README: all listed values are machine-learned estimates of what the stated method would give and should not be cited as calculations or measurements. Some random noise has been added.

With exchange and correlation described by estimated DFT-r2SCAN, the relaxed work of separation (impurity left on the energetically preferred surface) for Na (110) on rock salt-type TaN (001) with boron at a dose of 4.3e14 cm^-2 between them (remark: not checked against measurements) is 0.9 J/m2.
Estimated r²SCAN+rVV10 predicts the interfacial work of separation (both surfaces relaxed, impurity retained by the one that binds it more strongly) for the Tl (0001)/O-terminated PtCoO₂ (0001) boundary decorated with 12.4 magnesium atoms per square nanometre (remark: this method has passed no lab check, and failed one on pairs that react) to be 2.0 J/m2.
In the case of Ta (110) on NaCl (001) with hydrogen at a dose of 1.1e15 cm^-2 trapped beneath the film (remark: not checked against measurements), the relaxed separation work from estimated DFT-r2SCAN is 0.0 J/m2.
Note that the estimated r²SCAN+rVV10 relaxed work of adhesion for Sr (001) on TiC (001) with a sheet density of 3.6e14 carbon atoms per cm² between them (remark: this method has passed no lab check, and failed one on pairs that react) is about 1.5 J/m2.
With estimated r²SCAN+rVV10, the interfacial work of separation for AlF₃ (011̄2) covered first with 1.0e15 hydrogen atoms per square centimetre and then with Pb (111) (remark: this method failed a lab check: a work of adhesion's change between two substrates) is about 0.1 J/m2.
For the interface between Nb (110) and LiF (110) containing 9.0e14 chromium atoms per square centimetre (remark: this method failed a lab check: a work of adhesion's change between two substrates), the relaxed work of adhesion expected from estimated r²SCAN+rVV10 is about 0.89 J/m2.
The estimated DFT-r2SCAN functional places the work of separation for an overlayer of Pt (001) on Y₂Si₂O₇ (110) with 0.60 ML of hydrogen at the buried interface (remark: not checked against measurements) at 0.3 J/m2.
Property: work of separation (relaxed separated slabs minus the joined interface, per unit area, with the impurity on its preferred side); system: Nb (110) deposited over hydrogen at a coverage of 0.81 ML on Ti₂N (111) (remark: this method has passed no lab check, and failed one on pairs that react); estimated r²SCAN+rVV10 value: 2.96 J/m2.
When NiAl (110) deposited over 0.75 ML of oxygen on BeAl₂O₄ (100) (remark: this method failed a lab check: a work of adhesion's change between two substrates) is treated with estimated r²SCAN+rVV10, the impurity-modified work of separation is about 2.0 J/m2.
The estimated r²SCAN+rVV10 prediction for the work of adhesion (energy per area to part the interface into relaxed surfaces, leaving the impurity where the energy is lower) of the Al (111)-on-MoO₂ (010) interface carrying 0.62 ML of phosphorus (remark: this method has passed no lab check, and failed one on pairs that react) is 2.6 J/m2.
